Surrogate-model predictions

With surrogate r2SCAN+rVV10, we obtain for cubic ZnS (110) covered by cubic ScPd3 (110) (remark: this method failed a lab check: work of separation) a work per unit area to separate the interface into two free surfaces of 1.78 J m-2.